Estimated by a model fitted to DFT

- ZrO2 (001) (P42/nmc)/Fe2O3 (0001) (R-3c): ML-r2SCAN+rVV10 work of separation 1.22 J/m²
- Ag (100) (Fm-3m)/BaSnO3 (110) (Pm-3m): ML-r2SCAN+rVV10 (remark: this method failed a lab check: work of separation) work of separation 1.12 J/m²
- HfC (100) (Fm-3m)/NiSi2 (111) (Fm-3m): ML-r2SCAN+rVV10 work of separation 2.45 J/m²
- YGa2 (10-11) (P6/mmm)/Co2MnSi (110) (Fm-3m): ML-r2SCAN+rVV10 work of separation 2.79 J/m²
- Pmc21 ScAlN2(010) [wurtzite (10-10)] on Pm-3m BaZrO3(110): ML-r2SCAN+rVV10 work of separation 1.57 J/m²
- I41/amd CaCrO4(100) on Fm-3m Cs2TeCl6(111): ML-r2SCAN+rVV10 work of separation 0.37 J/m²
- P4/mmm TiAl(001) on Pna21 BiInO3(010): ML-r2SCAN+rVV10 (remark: this method failed a lab check: work of separation) work of separation 4.15 J/m²
- Co2FeSi (111) (Fm-3m)/Fe3Al (111) (Fm-3m): ML-r2SCAN+rVV10 work of separation 5.99 J/m²
- Pt (111) (Fm-3m)/KLaTe2 (0001) (R-3m): ML-r2SCAN+rVV10 (remark: this method failed a lab check: work of separation) work of separation 0.47 J/m²
- NbRu (101) (P4/mmm)/NbSe2 (0001) (P63/mmc): ML-r2SCAN+rVV10 work of separation 2.53 J/m²
- R-3m SrSn2As2(0001) on P6/mmm ThNi2(0001): ML-r2SCAN+rVV10 work of separation 2.27 J/m²
- Pbcn CaNb2O6(100) on I4/mcm Ba3SiO5(110): ML-r2SCAN+rVV10 work of separation 1.91 J/m²